Estimated by a model fitted to DFT

estimated r2SCAN+rVV10 predicts that rhombohedral KNdTe2(0001) covered by tetragonal MoSi2(110) (remark: this method failed a lab check: work of separation) has a work of separation of 0.4 J/m2. estimated r2SCAN+rVV10 predicts that hexagonal Ni3N(11-21) covered by hexagonal YB2(10-10) has a work of separation of 4.8 J/m2. estimated r2SCAN+rVV10 gives orthorhombic HfSi(001) covered by hexagonal Ti3SiC2(0001) a work of separation of 3.5 J/m2. estimated r2SCAN+rVV10 predicts that C2/m NbTe2(10-1) on Fm-3m YB12(110) has a work of separation of 1.2 J/m2.